To the reader: each result here is what a machine-learned model estimates the named functional would give, not a calculation or measurement. Some random noise has been added.

Property: binding energy E_b (energy cost of separating the pair) for neutral pair from neutral constituents; system: interstitial Ti next to interstitial W in rutile TiO2 (P42/mnm); ML-predicted HSE06 value: -0.8 eV.
Density functional theory with ML-predicted HSE06 puts the pairing energy for neutral pair from neutral constituents (energy released on pairing) for Ni on the Si site adjacent to a Cr interstitial defect in sinoite (Si2N2O) at 6.8 eV.
We report the ML-predicted HSE06 complex binding energy (neutral defects, positive = bound) for the As(Al)–Zr(i) complex in alpha-Al2O3 (No. 167) as 4.46 eV.
The ML-predicted HSE06 data give the binding energy of the complex (neutral pair from neutral constituents, isolated defects minus complex) for the As_{S}–V_{S} complex in zinc-blende ZnS as 3.27 eV.
[ML-predicted HSE06] The pairing energy (neutral pair from neutral constituents, positive means attraction) for a titanium–gold defect pair (Tiᵢ–Au_Zn) in wurtzite ZnO is 4.5 eV.
Within ML-predicted HSE06, the complex binding energy (neutral pair from neutral constituents, energy released on pairing) for Au at an interstitial site adjacent to a substitutional Au impurity at the Al site in θ-Al2O3 comes to about 2.18 eV.
Using ML-predicted HSE06, we find that the association energy (positive if bound) for neutral defects for a nearest-neighbor Ag_Si–H_i pair in beta-trisilicon tetranitride is about 4.41 eV.
